{"compound": "rhombohedral ordered Mg1.5Zn1.5TeSe6", "space_group": "R3", "method": "ML-DFT-r2SCAN", "bulk over shear modulus": 2.16}
{"compound": "orthorhombic Zn5Ni3Sr2", "space_group": "Ibam", "method": "ML-DFT-r2SCAN", "states at Fermi level with spin-orbit coupling [per eV per atom]": 0.500}
{"compound": "cubic Cr4HgSe8", "space_group": "F-43m", "method": "ML-DFT-r2SCAN", "widest phonon gap [cm-1]": 21}
{"compound": "monoclinic Pd5Au", "space_group": "C2/m", "method": "ML-DFT-r2SCAN", "daylight through a 10 nm film [%]": 24.6}